Throughout this document, values are a machine-learned model's estimates of what the named functional would produce, not calculations or measurements. Some random noise has been added.

In the case of substitutional As on the Si site placed at the amorphous HfSiO4-on-Si(001) interface (remark: an idealized interface; a learned potential made the glass), the dopant segregation energy (best interface site relative to the semiconductor interior, negative if the interface is preferred) from surrogate r2SCAN is -0.44 eV.
Surrogate r2SCAN predicts the bulk-to-interface transfer energy (dopant energy at the best interface site minus that in the semiconductor) for substitutional Sb on the Si site at the Si(001) face beneath a layer of CuAl2 (relaxed from COD 9012196) (remark: an idealized interface) to be about -1.36 eV.
Within surrogate r2SCAN, the best-site segregation energy (interface minus semiconductor interior) for Be substituting for Ge located at the Ge(111)/Y5Ge3 boundary (remark: an idealized interface) comes to about -0.67 eV.
If you need the interface segregation energy (referenced to the dopant inside the semiconductor, negative if the best interface site attracts it) for Mg2La (relaxed from COD 2206344) on Si(111) with Te occupying one Si site at the interface (remark: an idealized interface), surrogate r2SCAN gives about -1.66 eV.
Applied to an extra Sc atom between lattice sites in the interfacial region of TiSi/SiGe(001) (remark: an idealized interface), surrogate r2SCAN gives the interface segregation energy (referenced to the dopant inside the semiconductor, negative if the best interface site attracts it) as about -2.99 eV.
Note that the surrogate r2SCAN best-site segregation energy (interface minus semiconductor interior) for Na at an interstitial site at the interface of Si(001) with an overlayer of Tl (hcp) (remark: an idealized interface) is -1.8 eV.
We report the surrogate r2SCAN interface segregation energy (referenced to the dopant inside the semiconductor, negative if the best interface site attracts it) for an extra B atom between lattice sites at the junction of Pd and Si(001) (remark: an idealized interface) as -2.60 eV.
The surrogate r2SCAN prediction for the interfacial segregation energy (energy at the preferred interface site, taking the semiconductor interior as zero) of the VIr3 (relaxed from COD 1538096)/Ge(001) interface with the Cl interstitial (remark: an idealized interface) is -1.81 eV.
We report the surrogate r2SCAN interface segregation energy (referenced to the dopant inside the semiconductor, negative if the best interface site attracts it) for Zn occupying one Si site at the NiB/Si(110) interface (remark: an idealized interface) as -1.67 eV.
The interfacial dopant segregation energy for Zn substituting for Si at the Si(110) face beneath a layer of ScNi2Ga (remark: an idealized interface), according to surrogate r2SCAN, is about -2.2 eV.
As for a substitutional Te atom at the boundary between Si(111) and a film of TiAl2 (remark: an idealized interface), the segregation energy (energy change on moving the dopant from inside the semiconductor to its most stable interface site) with surrogate r2SCAN comes out at -1.7 eV.
For PtSn4 (relaxed from COD 1522862) on Si(110) with an interstitial Nb atom at the interface (remark: an idealized interface), we find the surrogate r2SCAN best-site segregation energy (interface minus semiconductor interior) to be -1.46 eV.
Checked the surrogate r2SCAN interface segregation energy (referenced to the dopant inside the semiconductor, negative if the best interface site attracts it) for Al on the Ge sublattice at the plane of contact between Er5Si3 and Ge(111) (remark: an idealized interface) and got -1.1 eV.
